Surrogate-model predictions

Ir(111) on TaSi2(0001) (C40 structure) was studied in ML-predicted r²SCAN+rVV10 (remark: this method has passed no lab check, and failed one on pairs that react), where its separation work equals 4.99 J/m².
Within ML-predicted r²SCAN+rVV10, palmierite-type Ba$_3$V$_2$O$_8$ (0001) with a tetragonal TaO$_2$ (100) overlayer (remark: this method failed a lab check: work of separation) is found to have an ideal work of separation (W$_{sep}$) of 0.45 J/m².
B2 TiTc (110) with an orthorhombic BaPd (010) overlayer was studied in ML-predicted r²SCAN+rVV10, where its ideal work of separation (W$_{sep}$) equals 1.74 J/m².
Within ML-predicted r²SCAN+rVV10, cubic GeTe (100) with an orthorhombic Ca$_2$Si (100) overlayer is found to have an ideal work of separation (W$_{sep}$) of 1.28 J/m².
Within ML-predicted r²SCAN+rVV10, tetragonal Sr$_4$P$_2$O (110) with a hexagonal AgCoO$_2$ (10$\bar{1}$0) overlayer is found to have an ideal work of separation (W$_{sep}$) of 1.01 J/m².
monoclinic Ga$_4$GeO$_8$ (001) with a zircon-type ZrSiO$_4$ (110) overlayer was studied in ML-predicted r²SCAN+rVV10, where its ideal work of separation (W$_{sep}$) equals 1.72 J/m².
bcc Mo (111) with a γ′-Cu$_3$Al (100) overlayer was studied in ML-predicted r²SCAN+rVV10, where its ideal work of separation (W$_{sep}$) equals 3.56 J/m².
orthorhombic RuP$_2$ (010) with a tetragonal Nb$_5$Si$_3$ (110) overlayer was studied in ML-predicted r²SCAN+rVV10 (remark: this method failed a lab check: work of separation), where its ideal work of separation (W$_{sep}$) equals 3.58 J/m².